According to ML-DFT-HSE06, ordered CuS₀.₇₅Se₀.₂₅ (Pmn2₁, orthorhombic) has an estimated band gap of 0.00 eV. At the ML-DFT-HSE06 level, C14H15Au2NS (P-4m2) shows an estimated band gap of 3.60 eV.